SrMgP₄Rh₈ (P4₂/mnm) by ML-r2SCAN meta-GGA => estimated bandgap 0.00 eV
ZrCuAgZn (I4₁md) by ML-r2SCAN meta-GGA => estimated bandgap 0.00 eV
YNb₃In₂Cl₁₈ (P1̄) by ML-r2SCAN meta-GGA => estimated bandgap 0.89 eV
Bi₃Pb₂Br₉ (P3̄m1) by ML-r2SCAN+rVV10 => estimated bandgap 1.96 eV
YLaGa (Cmcm) by ML-r2SCAN meta-GGA => estimated bandgap 0.00 eV
MgSnAs₂ (Pna2₁) by ML-r2SCANh => estimated bandgap 1.53 eV
Zn₃Gd₉Al₁₃Si₇O₄₄N₄ (C2) by ML-r2SCAN meta-GGA => estimated bandgap 3.23 eV
Zn₂As₂O₇ (P2₁/c) by ML-r2SCAN meta-GGA => estimated bandgap 2.71 eV